Estimates for ideal, clean interfaces

With surrogate r²SCAN+rVV10, we obtain for Pnnm Zr2Se(010) on P-3m1 HfS2(0001) (remark: this method failed a lab check: work of separation) a work of separation W_sep of 1.59 J m-2.
With surrogate r²SCAN+rVV10, we obtain for hexagonal Co(0001) covered by MoP2(010) a work of separation W_sep of 2.75 J m-2.
With surrogate r²SCAN+rVV10, we obtain for Pm-3m AuZn(111) on Im-3m Nb(100) a work of separation W_sep of 3.61 J m-2.
With surrogate r²SCAN+rVV10, we obtain for NbRu(101) covered by Th(111) a work of separation W_sep of 3.43 J m-2.
Calculations on Mg(10-11) covered by HoRh(110) with surrogate r²SCAN+rVV10 yield a work of separation W_sep of 1.95 J m-2.
Calculations on VB2(10-11) covered by FePt(001) with surrogate r²SCAN+rVV10 yield a work of separation W_sep of 5.01 J m-2.
Calculations on LaCu2(0001) covered by TbZn(111) with surrogate r²SCAN+rVV10 yield a work of separation W_sep of 2.66 J m-2.
With surrogate r²SCAN+rVV10, we obtain for Mo2GaC(0001) covered by ScS(100) a work of separation W_sep of 2.59 J m-2.